Estimates, from a fitted model

For each compound: ML-estimated bandgap [eV]; ML-estimated elastic modulus E [GPa]
Zn0.18Co0.82O, 2.85 170
AgMgAsO4, 3.47 100
Ba1.88Ta15N0.2O31.8, 0.28 190
Ag2Hg3S4, 1.78 35
Pr2Te4S11, 1.59 40
Er2Cu2SiO7, 2.68 180
EuBi2Cl0.06Br0.94O4, 2.02 90
Ca0.5Ba0.5AlB3O7, 6.52 180